README: all listed values are machine-learned estimates of what the stated method would give and should not be cited as calculations or measurements. Some random noise has been added.

The ML-estimated r2SCAN+rVV10 result for the relaxed work of separation (impurity left on the energetically preferred surface) of the CuZn(110)/GaN(10-10) (wurtzite structure) interface with Cl at a dose of 1.3e15 cm^-2 (remark: this method failed its lab check) is 1.61 J/m2.
Property: interfacial segregation energy (energy at the preferred interface site, taking the semiconductor interior as zero); system: a single Sc interstitial in the interfacial region of PdGa5/Si(110) (remark: an idealized interface); ML-estimated DFT (r2SCAN) value: about -2.2 eV.
This section concerns the In3AlV cluster in diamond cubic Si (Fd-3m) (remark: all defects neutral), whose total binding energy in ML-estimated hybrid DFT (HSE06) is 6.1 eV.
Our ML-estimated hybrid DFT (HSE06) estimate of the binding energy (neutral pair from neutral constituents, energy released on pairing) for a pair made of a Cl dopant on an As site and a Sr dopant on an In site in CuAu-type In0.5Ga0.5As (compositionally ordered alloy) is 2.10 eV.
What does ML-estimated hybrid DFT (HSE06) give for the binding energy (positive if they attract) (between neutral defects) of a pair made of niobium at an interstitial site and nickel at an interstitial site (Nb_i–Ni_i) in Si-I? about 1.14 eV.
Note on the (O_Ge–F_Ge) defect complex in zinc-blende Si0.5Ge0.5 (chemically ordered alloy): binding energy (positive if they attract) (between neutral defects) with ML-estimated hybrid DFT (HSE06) is 1.2 eV.
[ML-estimated DFT (r2SCAN)] The dopant segregation energy (best interface site relative to the semiconductor interior, negative if the interface is preferred) for the V/Ge(100) interface with the As_Ge substitutional defect (remark: an idealized interface) is -1.56 eV.
We consider the iron–copper complex (Fe$_{\mathrm{i}}$–Cu$_{\mathrm{i}}$) in Ge, for which the ML-estimated hybrid DFT (HSE06) binding energy E$_b$ for neutral pair from neutral constituents (positive means attraction) is about 1.0 eV.
Within ML-estimated DFT (r2SCAN), the segregation energy (best interface site versus semiconductor bulk, negative values favour pile-up) for the YGe/Si(110) interface with an interstitial W atom (remark: an idealized interface) comes to about -3.13 eV.
Applied to Rh(001) on MgGa2O4(001) (spinel structure) with H impurities at 5.8e14 cm⁻² where the two meet (remark: this method failed a lab check: a work of adhesion's change between two substrates), ML-estimated r2SCAN+rVV10 gives the relaxed work of separation as about 0.9 J/m2.
